Estimated by a model fitted to DFT

film of tetragonal Mo3B2(201) on cubic Cu3TaTe4(110) by ML-estimated r2SCAN+rVV10 (remark: this method failed a lab check: work of separation) -> interfacial work of separation 1.44 J m-2